Approximate values from a learned model for materials that may not exist (not first-principles results)

When Ca(S2)2 in P-1 is calculated with ML-PBE0, the estimated bandgap is 2.91 eV.
When ZrO$_2$ with a crystalline Si$_3$Mo metal gate, interfacial oxygen 4.5 nm⁻² is calculated with ML-DFT-r2SCAN (remark: a learned potential made the glass), the unrelaxed work of separation is 2.87 J/m².